Machine-learning estimates, not calculations

P4/mmm PdHg(110)/Fm-3m CdF2(110) junction by estimated r²SCAN+rVV10 (remark: this method failed a lab check: work of separation) => ideal work of separation (W_sep) 0.69 J/m²
Fm-3m Co2MnSi(110)/Fm-3m Rh2P(100) junction by estimated r²SCAN+rVV10 => ideal work of separation (W_sep) 4.5 J/m²
I41/amd YSi2(103) on Cmcm ScGe(010) by estimated r²SCAN+rVV10 => ideal work of separation (W_sep) 1.76 J/m²
Fd-3m MgCu2(111) on P-3m1 SrMg2Sb2(0001) by estimated r²SCAN+rVV10 (remark: this method failed a lab check: work of separation) => ideal work of separation (W_sep) 2.05 J/m²
P63/mmc Zr(10-11) on Pm-3m TiRu(110) by estimated r²SCAN+rVV10 => ideal work of separation (W_sep) 4.15 J/m²
P4/mbm YB4(001)/Fm-3m K2PtCl6(100) junction by estimated r²SCAN+rVV10 (remark: this method failed a lab check: work of separation) => ideal work of separation (W_sep) 1.26 J/m²
Pm-3n Nb3Sn(110)/Pnnm Zr2Se(100) junction by estimated r²SCAN+rVV10 => ideal work of separation (W_sep) 2.64 J/m²
Fm-3m Pd(110)/Cmcm YGe3(001) junction by estimated r²SCAN+rVV10 => ideal work of separation (W_sep) 3.68 J/m²
Pm-3m AuZn(100)/Fm-3m DyH2(110) junction by estimated r²SCAN+rVV10 => ideal work of separation (W_sep) 1.99 J/m²
P213 CoSi(100)/P42/mnm IrO2(100) junction by estimated r²SCAN+rVV10 => ideal work of separation (W_sep) 2.92 J/m²
I4mm BaSrTi2O6(110) [perovskite (100)]/C2/m Al2O3(100) junction by estimated r²SCAN+rVV10 => ideal work of separation (W_sep) 2.08 J/m²
Fm-3m Ca(111)/Fm-3m Fe3Al(100) junction by estimated r²SCAN+rVV10 => ideal work of separation (W_sep) 2.04 J/m²